Every entry in this file is a machine-learned estimate of what the listed functional would return, not a calculated or measured result. Some random noise has been added.

Note that the ML-estimated r2SCAN interface segregation energy (referenced to the dopant inside the semiconductor, negative if the best interface site attracts it) for Hf2Au on Si(110) with an interstitial C atom at the interface (remark: an idealized interface) is -2.70 eV.
Density functional theory with ML-estimated HSE06 puts the pairwise binding energy for one F atom in an interstitial position immediately neighbouring an extra S atom between lattice sites in TiO2 (I41/amd) (remark: all defects neutral) at 1.4 eV.
This section concerns the Sn(100)/MoB2(10-14) (rhombohedral MoB2 structure) stack with a sheet density of 1.4e15 Ti atoms per cm² between the layers (remark: not checked against measurements), whose film-substrate work of separation (including relaxation, with the impurity remaining on the surface where it is more stable) in ML-estimated r2SCAN is 2.92 J/m2.
In ML-estimated HSE06, the binding energy (neutral pair relative to its separate neutral parts, positive if bound) associated with GaP (F-43m) with a single F atom replacing P sitting right next to one Br atom in place of a host P atom is about 1.2 eV.
Within ML-estimated HSE06, the pairwise binding energy for the Hf_Ge substitutional defect directly beside a substitutional O atom in germanium (remark: all defects neutral) comes to 3.76 eV.
The value we adopt for the ML-estimated r2SCAN best-site segregation energy of an interstitial C atom at the interface between Ir2Si (Co2Si type) and Ge(110) (remark: an idealized interface) is -2.96 eV.
Q: What is the ML-estimated r2SCAN+rVV10 film-substrate work of separation (including relaxation, with the impurity remaining on the surface where it is more stable) for an interface holding an amount of S equivalent to 0.89 ML between W(110) and B-ended Mo2B(001) (CuAl2 structure) (remark: this method has passed no lab check, and failed one on pairs that react)? A: 2.3 J/m².
At the ML-estimated r2SCAN level, the work of separation (relaxed, with the impurity staying on whichever surface gives the lower energy) for RuAl(110) in contact with LaScO3(001) (orthorhombic perovskite structure) across an interface containing 6.4 atoms of B per square nanometre (remark: not checked against measurements) is 1.8 J/m².
